Calculated results with some random noise added

When Al on Si's site next to P on Si's site in 4H-SiC in P63mc is calculated with approximate hybrid DFT (HSE06), the binding energy (positive if they attract) (Al_Si(-1) + P_Si(+1) → Al_Si–P_Si(0)) is 0.22 eV.

We ran approximate hybrid DFT (HSE06) on Cd on In's site next to a vacancy of P in zinc-blende InP in F-43m and found that its binding energy (positive if they attract) (between neutral defects) is 1.55 eV.

When substitutional Bi complexed with substitutional B in silicon-I is calculated with approximate hybrid DFT (HSE06), the binding energy (positive if they attract) (Fermi level at mid-gap) is 0.47 eV.

We ran approximate hybrid DFT (HSE06) on a F dopant on an O site complexed with an Al dopant on a Zn site in IGZO in #10 (chemically ordered alloy) and found that its binding energy (positive if they attract) (Al_Zn(+1) + F_O(+1) → Al_Zn–F_O(+2)) is -0.43 eV.

We ran approximate hybrid DFT (HSE06) on a Si dopant on a Ga site complexed with a Li dopant on a Ga site in wurtzite gallium(III) nitride and found that its binding energy (positive if they attract) (between neutral defects) is 3.11 eV.

When a Ge dopant on a Ga site complexed with a Ge dopant on a Ga site in beta-gallia in #12 is calculated with approximate hybrid DFT (HSE06), the binding energy (positive if they attract) (Ge_Ga(+1) + Ge_Ga(+1) → Ge_Ga–Ge_Ga(+2)) is -0.39 eV.

When C on N's site next to Li on Al's site in wurtzite AlN in P63mc is calculated with approximate hybrid DFT (HSE06) (remark: C_N–Li_Al(+5) can rearrange into a lower defect; C_N–Li_Al(+5) may not be converged; C_N–Li_Al can rearrange into a lower defect; C_N(+4) may not be converged), the binding energy (positive if they attract) (C_N(+4) + Li_Al(+1) → C_N–Li_Al(+5)) is 5.78 eV.

We ran approximate hybrid DFT (HSE06) on a Ta dopant on a Hf site complexed with an Al dopant on a Hf site in hafnium dioxide in #29 (remark: some electrons of Al_Hf–Ta_Hf(-8) may be the host's own; Al_Hf–Ta_Hf(-8) may not be converged; some electrons of Ta_Hf(-5) may be the host's own; Ta_Hf(-5) may not be converged) and found that its binding energy (positive if they attract) (Al_Hf(-1) + Ta_Hf(-5) + 2 e⁻ → Al_Hf–Ta_Hf(-8)) is 0.03 eV.

When a La dopant on a Hf site complexed with a C dopant on an O site in HZO in #7 (chemically ordered alloy) is calculated with approximate hybrid DFT (HSE06), the binding energy (positive if they attract) (C_O(-2) + La_Hf(-1) → C_O–La_Hf(-3)) is -1.13 eV.

We ran approximate hybrid DFT (HSE06) on a native O interstitial complexed with a native O interstitial in baddeleyite (zirconium oxide) and found that its binding energy (positive if they attract) (O_i(0) + O_i(+2) → O_i–O_i(+2)) is 0.56 eV.

When a Sc-site vacancy complexed with an Al dopant on a Sc site in cubic scandium(III) oxide is calculated with approximate hybrid DFT (HSE06) (remark: the host may rearrange around Al_Sc–v_Sc(+2); the host may rearrange around v_Sc(+2); a lower state of v_Sc(+2) may be missing), the binding energy (positive if they attract) (Al_Sc(0) + v_Sc(+2) → Al_Sc–v_Sc(+2)) is 0.66 eV.

When Ga on Si's site next to N on O's site in alpha-quartz SiO2 in P3221 is calculated with approximate hybrid DFT (HSE06), the binding energy (positive if they attract) (Fermi level at mid-gap) is 0.16 eV.

When a Sn dopant on a Zn site complexed with a S dopant on an O site in wurtzite zinc(II) oxide is calculated with approximate hybrid DFT (HSE06), the binding energy (positive if they attract) (S_O(0) + Sn_Zn(+1) + e⁻ → S_O–Sn_Zn(0)) is 0.03 eV.

We ran approximate hybrid DFT (HSE06) on H at an interstitial site complexed with a N dopant on an O site in A-type lanthanum(III) oxide (remark: the host may rearrange around N_O–H_i(+2); the host may rearrange around N_O(+1)) and found that its binding energy (positive if they attract) (N_O(+1) + H_i(+1) → N_O–H_i(+2)) is 0.82 eV.

When a B-site vacancy complexed with a Si dopant on a B site in h-boron nitride is calculated with approximate hybrid DFT (HSE06) (remark: Si_B–v_B(+1) has rearranged away from the named sites; v_B can rearrange into a lower defect), the binding energy (positive if they attract) (Si_B(+1) + v_B(0) → Si_B–v_B(+1)) is 2.06 eV.

When an O-site vacancy complexed with an Y dopant on a Ge site in α-quartz germanium oxide in #152 is calculated with approximate hybrid DFT (HSE06) (remark: Y_Ge can rearrange into a lower defect), the binding energy (positive if they attract) (Y_Ge(-1) + v_O(+2) → Y_Ge–v_O(+1)) is 2.34 eV.

We ran approximate hybrid DFT (HSE06) on La on Zr's site next to La on Zr's site in ZrSiO4 in I41/amd and found that its binding energy (positive if they attract) (La_Zr(-1) + La_Zr(0) → La_Zr–La_Zr(-1)) is 0.04 eV.

We ran approximate hybrid DFT (HSE06) on an O-site vacancy complexed with an In dopant on a Sn site in cassiterite (stannic oxide) and found that its binding energy (positive if they attract) (In_Sn(-1) + v_O(+2) → In_Sn–v_O(+1)) is 1 eV.

We ran approximate hybrid DFT (HSE06) on O at an interstitial site complexed with an Al dopant on a Si site in beta-silicon nitride (remark: the host may rearrange around Al_Si–O_i(-3); the host may rearrange around O_i(-2)) and found that its binding energy (positive if they attract) (Fermi level at the conduction band's bottom) is -1.08 eV.

We ran approximate hybrid DFT (HSE06) on a Si dopant on an Al site complexed with a Ge dopant on an Al site in sapphire (aluminium oxide) and found that its binding energy (positive if they attract) (Ge_Al(-1) + Si_Al(+1) → Ge_Al–Si_Al(0)) is 0.57 eV.

We ran approximate hybrid DFT (HSE06) on an As-site vacancy complexed with a C dopant on an As site in zinc-blende gallium(III) arsenide in #216 (remark: v_As can rearrange into a lower defect) and found that its binding energy (positive if they attract) (C_As(-1) + v_As(+1) → C_As–v_As(0)) is 0.5 eV.

We ran approximate hybrid DFT (HSE06) on an O-site vacancy complexed with an Al dopant on a Si site in hafnon (hafnium orthosilicate) and found that its binding energy (positive if they attract) (Al_Si(-1) + v_O(+1) → Al_Si–v_O(0)) is 0.81 eV.

We ran approximate hybrid DFT (HSE06) on a Be-site vacancy complexed with a B dopant on a Be site in wurtzite beryllia and found that its binding energy (positive if they attract) (B_Be(+1) + v_Be(-2) → B_Be–v_Be(-1)) is 1.37 eV.

When the Al–vacancy pair in diamond-cubic germanium in #227 is calculated with approximate hybrid DFT (HSE06), the binding energy (positive if they attract) (Al_Ge(-1) + v_Ge(-2) → Al_Ge–v_Ge(-3)) is 0.5 eV.